Machine-learning estimates, not calculations

Within surrogate r2SCAN+rVV10, tetragonal CoSn₂(110)/monoclinic In₂Ge₂O₇(010) (remark: this method failed a lab check: work of separation) is found to have a work of separation W_sep of 1.4 J/m^2.